Estimates for ideal, clean interfaces

## Pm-3m VIr3(111) on P-3m1 BaMg2Bi2(0001)
surrogate r²SCAN+rVV10 results
remark: this method failed a lab check: work of separation
work of separation: 2.3 J/m²

## thorium monophosphide (100) with a dititanium nitride (210) overlayer
surrogate r²SCAN+rVV10 results
work of separation: 2.3 J/m²

## P4/mmm CoPt(100) on I4/mmm K2HgO2(001)
surrogate r²SCAN+rVV10 results
remark: this method failed a lab check: work of separation
work of separation: 0.5 J/m²

## KSmS2 (0001) with an indium nitride (0001)B overlayer
surrogate r²SCAN+rVV10 results
work of separation: 0.8 J/m²